Machine-learning estimates, not calculations

ML-predicted r2SCAN+rVV10 predicts that I4/m Nb5Se4(110)/P2_13 PdGa(110) has a work of interfacial separation of 1.3 J/m2.
ML-predicted r2SCAN+rVV10 predicts that P63/mmc TiSe(10-10) on Pm-3n V3Ge(110) has a work of interfacial separation of 3.2 J/m2.
ML-predicted r2SCAN+rVV10 predicts that Pm-3m YbHg(110)/Pm-3m ScAl3(110) has a work of interfacial separation of 2 J/m2.
ML-predicted r2SCAN+rVV10 predicts that R-3m NaTlO2(10-14) on F-43m BeS(100) has a work of interfacial separation of 1.7 J/m2.
ML-predicted r2SCAN+rVV10 predicts that Immm Nb3B4(001)/Pnma MgB4(101) (remark: this method failed a lab check: work of separation) has a work of interfacial separation of 3.1 J/m2.
ML-predicted r2SCAN+rVV10 predicts that F-43m CdTe(110)/Cmc2_1 ZrGeTe4(010) has a work of interfacial separation of 0.2 J/m2.
ML-predicted r2SCAN+rVV10 gives Pnma PtSi(011)/P6_3/mmc Dy(10-10) a work of interfacial separation of 3.7 J/m2.
ML-predicted r2SCAN+rVV10 gives Pm-3m AuZn(110)/P-6m2 InSe(0001) (remark: this method failed a lab check: work of separation) a work of interfacial separation of 0.4 J/m2.